Machine-learning estimates, not calculations

## α-Al2O3 (R-3c), As on O's site next to Y on Al's site
surrogate HSE results
E_bind ((As_O-Y_Al)^{0} formed from As_O^{0} + Y_Al^{0}, positive means attraction): 0.27 eV

## α-quartz silica (#154), Li_i-C_Si
ML-estimated HSE results
remark: shallow levels aren't counted
(2+/+) charge transition level above the VBM: 0.06 eV

## wurtzite gallium nitride (#186), Ni_i-Ag_Ga
estimated HSE results
E_bind (neutral pair from neutral constituents, positive means attraction): 2.99 eV

## h-BN (P63/mmc), Si on B's site next to interstitial Fe
ML-estimated HSE results
E_bind ((Si_B-Fe_i)^{-} formed from Si_B^{-} + Fe_i^{0}, positive means attraction): 1.33 eV

## disilicon dinitride oxide (#36), Cu_i-Te_O
estimated HSE results
E_bind ((Te_O-Cu_i)^{+} formed from Te_O^{0} + Cu_i^{+}, positive means attraction): 0.65 eV

## zircon-type ZrSiO4, Y_Zr-Sn_Si
ML-estimated HSE results
remark: shallow levels aren't counted
acceptor ionization energy (0/-): 0.44 eV

## zinc-blende aluminum arsenide (#216), N_As-Ga_As
estimated HSE results
E_bind (neutral pair from neutral constituents, positive means attraction): 0.36 eV

## IGZO (#10), interstitial I (I_i) diffusion, ordered crystalline, +3 charge state
estimated r²SCAN results
migration barrier: 1.53 eV